Output of a DFT surrogate for materials that may not exist (not calculations):

[ML-r2SCAN+rVV10] Ge8Pb2Se9S (R-3m): formation enthalpy = -0.27 eV per atom
[ML-r2SCAN] zirconium palladium phosphide Zr2Pd12P7 (#174), (10-10)-oriented surface: surface energy γ = 1.11 J/m2
[ML-HSE06] OsFe3O6F2 (#3): estimated Eg = 1.89 eV
[ML-r2SCAN] Mg-In-Sn compound Mg4InSn4 (#87): Drude plasma frequency = 6.62 eV
[ML-r2SCAN0] Ba2Ge3O8 (#14): total (electronic + ionic) dielectric constant = 8.6
[ML-rev-vdW-DF2] barium strontium tin oxide BaSr2Sn6O6 (#147): estimated Eg = 0.15 eV
[ML-r2SCAN+rVV10] ScSiTe4 (#36), neutral Te vacancy, Te-rich: formation enthalpy = 0.64 eV
[ML-r2SCAN+rVV10 with HSE06 band edges] CuAu (101)/BaO-terminated BaZrO3 (001) interface: φBn = 2.30 eV